Output of a DFT surrogate for possibly hypothetical materials

Calculations on Cs3WF7 in P4/mbm with ML-r2SCAN+U+rVV10 yield an electron effective mass of 15.6 m_0. With ML-r²SCAN, we obtain for Y3ZrSn4 in P4/mmm, #123 an estimated VBM–CBM gap of 0.00 eV. With ML-r2SCAN+rVV10, we obtain for amorphous Pb35Si12Se53 (remark: a learned potential made the glass) a density of 6.07 g/cc. Calculations on FeRuB2 in Pmmn, #59 with ML-r2SCAN, quasi-harmonic to first order yield a mean linear thermal expansion coefficient at room temperature from r2SCAN of 6.9 ppm/°C. With ML-r²SCAN, we obtain for amorphous Zr40Sr33Mo17La10 oxynitride with 38% N (remark: a learned potential made the glass) a total dielectric constant (electronic + ionic) of 19.4. With ML-r2SCAN with HSE06 band edges, we obtain for interstitial O (O_i) in Na2Pb(BO3)2 in R-3, #148 (remark: further charges may be stable) a (0/-) charge transition level above the VBM of 2.48 eV. With ML-r²SCAN, we obtain for Zn6In8GaSn5Ir in Pmm2, #25 a ħω_p of 5.05 eV. Calculations on Ba4Mo3S7 in Fm-3m (temperature: 300) with ML-r²SCAN yield an isotopically pure average lattice thermal conductivity at room temperature (r2SCAN, BTE) of 1.41 W m⁻¹ K⁻¹. Calculations on the (010) surface of Lu5FeSb2 in Pnma with ML-r²SCAN yield a surface energy γ of 1.02 J m-2. With ML-r²SCAN, we obtain for the Cs2Zr5NbC14 (10-1) surface in C2/m, #12 an energy of adsorption of OOH (r²SCAN meta-GGA) of 2.70 eV. Calculations on the Ca2In/c-BN(001) interface with ML-r²SCAN yield a γ_int of 3.05 J m-2. With ML-r2SCAN with hybrid band edges, we obtain for the a-Ba2Tm2O5/GaN heterojunction (remark: a learned potential made the glass; this method failed a lab check; 4f levels left out) a conduction-band offset ΔE_c (Ba2Tm2O5 relative to GaN) of 1.29 eV.